{"formula": "SrAg2S2(100) slab", "sg": "Pnma, no. 62", "case": "from the bulk band edges", "xc": "ML-HSE06", "ionization potential (IP) [eV]": 4.78}